ML estimates for materials that may not exist.

| Formula | Method | Remark | Electron barrier [eV] |
|---|---|---|---|
| CuGa2 on F-terminated diamond(111) | ML-r²SCAN with HSE06 band edges | this method failed a lab check | 0.82 |